Estimated by a model fitted to DFT

Crystal  System  Functional  Result
diamond  Mg replacing a C atom next to substitutional Na on the C sublattice  ML-HSE06  binding energy (positive if they attract) (Mg_C(0) + Na_C(0) → Mg_C–Na_C(0)) 8.18 eV
sinoite (Si2N2O)  substitutional W on the Si site next to Cl occupying one O site  ML-estimated HSE06  energy lowering upon pairing, Cl_O(-1) + W_Si(-1) → Cl_O–W_Si(-2) 0.43 eV
bulk 2H-WSe2  As-on-W substitution directly beside interstitial Cr  estimated HSE06  binding energy associated with As_W(-1) + Cr_i(+1) → As_W–Cr_i(0) 0.74 eV
wurtzite GaN  P substituting for Ga beside a Be_Ga substitution  ML-predicted HSE06  binding energy (positive if they attract) (Be_Ga(-1) + P_Ga(+2) → Be_Ga–P_Ga(+1)) 1.01 eV